Output of a DFT surrogate:

the (0 0 1) monoclinic Tl$_5$ICl$_4$ surface (C2/m, #12) was studied in ML-r2SCAN+rVV10, where its VBM depth below vacuum equals 5.75 eV.
Within ML-DFT (r2SCAN), a (1 0 0)-oriented surface of orthorhombic thorium bismuth oxide (ThBi$_4$O$_8$) (Pnma, #62) is found to have a VBM depth below vacuum of 5.06 eV.
Within ML-r2SCAN+rVV10, the (100) surface of Mg3Te2Se (Pnma) is found to have a VBM depth below vacuum of 6.04 eV.
Within ML-DFT (r2SCAN), the (010) surface of Y3Ca2NbN6 (C2/m) is found to have a VBM depth below vacuum of 3.14 eV.